Surrogate-model predictions

P6322 Ni3N(11-21) on Pmmn Ag3Sn(021)
functional: estimated r²SCAN+rVV10
work of separation: 2.4 J m⁻²

P63/mmc Ru(0001) on Cmcm AgCuS(001)
functional: estimated r²SCAN+rVV10
remark: this method failed a lab check: work of separation
work of separation: 2.7 J m⁻²

Fm-3m Na2Se(111) on I41/a BaWO4(001)
functional: estimated r²SCAN+rVV10
work of separation: 0.4 J m⁻²

Pt(111) on MgSiN2(100) (β-NaFeO2 structure)
functional: estimated r²SCAN+rVV10
remark: this method failed its lab check
work of separation: 2.5 J m⁻²